ML estimates for known or invented materials:

| Compound | Space group | Case | Theory | Result |
|---|---|---|---|---|
| R3m KBrO<sub>3</sub>(11-20)/Fm-3m Li<sub>2</sub>S(111) interface | - | - | ML-r²SCAN+rVV10 | shortest distance across 1.93 Å |
| B7Cr9O24 | P1 | - | ML-r²SCAN+U | elastic constant (C33) 329 GPa |
| SiO(CrO<sub>4</sub>) | P2<sub>1</sub>2<sub>1</sub>2<sub>1</sub> | - | ML-r2SCAN | magnetic moment 0.000 μB per atom |
| Pr<sub>2</sub>H<sub>3</sub>Br<sub>3</sub> | I2<sub>1</sub>3 | for T = 300 K | ML-r²SCAN+rVV10 | lattice thermal conductivity in 100 nm grains 1.73 W/(m K) |
| Ti<sub>4</sub>Al<sub>10</sub>Si<sub>6</sub>Pb<sub>10</sub>O<sub>45</sub> | I-4 | - | ML-r²SCAN + spin-orbit coupling | r2SCAN gap with the coupling 2.73 eV |
| C<sub>3</sub>H<sub>6</sub>V<sub>2</sub>N<sub>10</sub>S<sub>4</sub> | P-1 | - | ML-r²SCAN+rVV10 | hole density of states mass 4.5 m_e |
| Sr<sub>4</sub>Sc<sub>3</sub>Al<sub>3</sub>Sn<sub>8</sub>Ge<sub>2</sub> | P3m1 | - | ML-r2SCAN | interband ε2 (1 eV) 19.3 |
| Ca7LaAl16Ir8 | P1 | - | ML-r2SCAN | reflectance (450 nm) 44.8 % |